Mo8FeCr4Al2O22 (P21, no. 4), V(O)⁰, at the O-rich extreme / ML-DFT (r2SCAN) / energy of formation 4.92 eV
Pt3Mg7 (P63mc, no. 186), V(Mg)⁰, at the Mg-rich extreme / ML-DFT (r2SCAN) / energy of formation 1.39 eV
TeO (Pm-3m), neutral Te vacancy, Te-rich / ML-DFT (r2SCAN) / energy of formation -0.46 eV
Na2Pd3Se4 (Immm), neutral Se vacancy, Se-rich / ML-DFT (r2SCAN) / energy of formation 2.08 eV
Al3Ga5Sr2 (Ibam, no. 72), V(Ga)⁰, at the Ga-rich extreme / ML-DFT (r2SCAN) / energy of formation 0.85 eV
MgNiBi (P63mc), neutral Mg vacancy, Mg-rich / ML-DFT (r2SCAN) / energy of formation 0.85 eV
Ag16Sr2Li (R3m, no. 160), V(Li)⁰, at the Li-rich extreme / ML-DFT (r2SCAN) / energy of formation 1.09 eV
In2Cu (I4/mcm, no. 140), V(In)⁰, at the In-rich extreme / ML-DFT (r2SCAN) / energy of formation 0.56 eV